* AlNi2Mn2 (103) (I4/mmm): ML-r²SCAN E_vac − EF 4.29 eV
* interface between Cr and Si (110): ML-r2SCAN with HSE06 band edges (remark: this method failed a lab check) n-type SBH 0.45 eV
* AgGeF3 (Pa-3): ML-r²SCAN hole effective mass mh* 4.2 m₀
* RuNdCa2O6 (Pc): ML-r2SCAN+rVV10, quasi-harmonic to first order r²SCAN orientation-averaged coefficient of linear thermal expansion at 300 K 7.9 ppm/°C
* Li2MgMoO10P2 (P1): ML-HSE predicted band gap Eg 3.94 eV
* Sn9In2Sr3 (Immm): ML-r²SCAN plasma energy ħω_p 4.18 eV
* MoN on N-terminated diamond(001): ML-r2SCAN with HSE06 band edges (remark: this method failed a lab check) n-type SBH 3.43 eV
* In0.6875Al0.3125P/CdS0.9375Se0.0625 on InP(110): ML-HSE06 with spin–orbit coupling (remark: this method failed a lab check) conduction-band offset (CdS0.9375Se0.0625 minus In0.6875Al0.3125P) -0.54 eV